1. MnTiO3 (R-3): ML-r2SCAN+U (remark: without LO-TO splitting) highest optical phonon frequency at Γ 678 cm^-1
2. La3AgSiS7 (P63), Ag vacancy: ML-r2SCAN with HSE06 band edges (remark: further charges may be stable) trap level Et − Ev (+/0) 0.51 eV
3. Ag4Cd2Ba3 (P63/mmc): ML-r2SCAN predicted Eg 0.00 eV
4. Ra4CdTe5 (10-12) (P3m1), from the bulk band edges: ML-r2SCAN+rVV10 valence band maximum below the vacuum level 4.50 eV
5. Zr2Ta8AlCd (112) (Immm): ML-r2SCAN E_vac − EF 3.99 eV
6. β-Al0.75In0.5Ga0.75O3/β-Al0.25In0.5Ga1.25O3 on β-Al0.5Ga1.5O3(001): an ML model of a dielectric-dependent hybrid + SOC (remark: this method failed a lab check) valence band offset ΔEv (positive if lower in β-Al0.25In0.5Ga1.25O3) -0.09 eV
7. Pt2Ta3Si3 (211) (Ibam): ML-r2SCAN E_vac − EF 4.60 eV
8. crystalline TaVN2 gate on a-Al2O3, with 4.5 interfacial O atoms per nm²: ML-r2SCAN (remark: a learned potential made the glass) unrelaxed W_sep 3.52 J m-2
9. CuGaTeSe (I212121): ML-HSE06 predicted Eg 1.23 eV
10. Sc3TiN4 (R-3m): ML-r2SCAN G-modulus 182 GPa
11. Y2RuZn (P4/mmm): ML-r2SCAN formation energy from the elements -0.38 eV atom⁻¹
12. P63/mmc CuAlO2(10-10) on P-3m1 TiS2(0001): ML-r2SCAN+rVV10 with HSE06 band edges valence band offset ΔEv (positive if lower in TiS2) -0.64 eV
13. SnMoO4 (C2/c): ML-HSE06 predicted Eg 2.39 eV
14. Ca2CdAsP (Cmc21): ML-HSE06 predicted Eg 1.69 eV
15. SnGe2O6 (Cmce), interstitial Sn, in the growth that favours it most: ML-r2SCAN with HSE06 band edges (remark: further charges may be stable) formation energy (EF = Eg/2) 0.72 eV
16. AlLu gate on a-HfO2: ML-r2SCAN (remark: a learned potential made the glass) unrelaxed W_sep 3.29 J m-2
17. RaNiP2O7 (010) (P21/c): ML-r2SCAN surface energy σ 0.58 J m-2
18. Mg2TiO4 (Pnma), Ti on Mg's site: ML-HSE06 (remark: further charges may be stable) trap level Et − Ev (+/0) 4.65 eV
19. MnPd4PtP (P4/mmm), neutral P vacancy, P-rich: ML-r2SCAN formation energy 3.07 eV
20. AgZn2GaSe4 (I-42m): ML-r2SCAN G-modulus 24.0 GPa
21. glassy In2O3-SnO2-HfO2 (22.8 mol% SnO2 and 14.6 mol% HfO2, balance In2O3): ML-r2SCAN with HSE06's shift (remark: a learned potential made the glass; this method failed a lab check) predicted band gap energy by the Tauc method 2.31 eV
22. Ca(111) on MgF2(100) (rutile structure): ML-r2SCAN+rVV10 with HSE06 band edges n-type Schottky barrier height 1.50 eV
23. SrY2Te4 (R-3m): ML-HSE06 predicted Eg 1.75 eV
24. In(001)/monolayer SnS2 junction: ML-r2SCAN+rVV10 unrelaxed work of adhesion 0.86 J m-2
25. ZnGa6SiP8 (100) (F-43m): ML-r2SCAN surface energy σ 1.20 J m-2
26. Ca4Nb2O9 (P-3): ML-r2SCAN, quasi-harmonic to first order average linear CTE at 300 K (r2SCAN) 8.9 10⁻⁶/K
27. NdSc3Hf4O14 (R-3m): ML-r2SCAN G-modulus 101 GPa
28. Ta3AlC2 (R3): ML-r2SCAN, quasi-harmonic to first order average linear CTE at 300 K (r2SCAN) 5.4 10⁻⁶/K
29. glassy Sc2O3/Y2O3-doped SiO2 (3.7 mol% Sc2O3 and 2.7 mol% Y2O3): an ML model of a learned potential dens. 2.37 g/cm³
30. FNi (P4/mmm): ML-PBEsol electron-phonon resistivity at 300 K 13.6 μΩ-cm
31. glassy HfO2-Nb2O5-SiO2 (molar ratio 59.1:13.6:27.3): ML-r2SCAN+rVV10 (remark: a learned potential made the glass) dens. 6.27 g/cm³
32. tetragonal Na3PaF8(001) covered by olivine-type BeAl2O4(100): ML-r2SCAN+rVV10 (remark: this method failed a lab check) ideal work of separation 1.42 J m-2